Properties predicted by machine learning for materials that may not exist:

CsRb₂Ag₃P₂ (R-3m), temperature: 300; ML-r2SCAN+rVV10; average lattice thermal conductivity κ_L at 300 K without isotope scattering (Boltzmann transport equation, r2SCAN): 0.90 W/(m·K)
Cs₂GeP₂ (Ibam), (010) facet; ML-DFT-r2SCAN; valence band maximum below the vacuum level: 2.26 eV
amorphous aluminum-boron-oxygen (71 at.% Al, 21 at.% B and 8 at.% O, 2.196 g/cc); ML-r2SCAN+rVV10 (remark: a learned potential made the glass); formation energy per atom (E_form): -0.19 eV atom⁻¹
CsCdBr₃ (P6₃/mmc), Li incorporated on the Cd sublattice; ML-r2SCAN+rVV10 with HSE06 band edges (remark: further charges may be stable); transition level ε(0/-1) measured from the VBM: 1.06 eV
CuAu(101) bonded to delafossite-structured PtCoO₂(01−12); ML-r2SCAN+rVV10 (remark: this method failed a lab check); interface separation energy: 1.87 J m-2
Sc₂Ni₃Ru (P6₃/mmc), (10-12) facet; ML-RPBE; hydrogen adsorption energy calculated with the RPBE functional: -0.69 eV
BaBiBSe4 (C2/m), F on Se's site, in the growth that favours it most; ML-r2SCAN with HSE06 band edges (remark: further charges may be stable); midgap formation energy: 0.56 eV
CaZr(AsO₄)₂ (I-4m2); ML-DFT-r2SCAN; electron band mass: 0.72 m_e